Estimates, from a fitted model

# ML-estimated dielectric constant; ML-estimated modulus of compression [gigapascals]
ScMn2Ta0.9Nb0.1O6, 23, 160
CaSnWO6, 17, 120
Ag2S2HClO7, 8, 31
Ni0.95Zn0.05BiO3 (nickel zinc bismuth oxide), 25, 120
SrY2S4, 13, 68
Sr3MgO4 (strontium magnesium oxide), 13, 100
Sb(BO2)3, 7.3, 33
Sm2Si2.37Al0.63O3.5N3.5, 12, 150
CoGaF5 (cobalt gallium fluoride), 6.3, 52
Sr0.48Ca0.52MnO3 (strontium calcium manganese oxide), 37, 170
Al0.47Sc0.53N (aluminum scandium nitride), 22, 180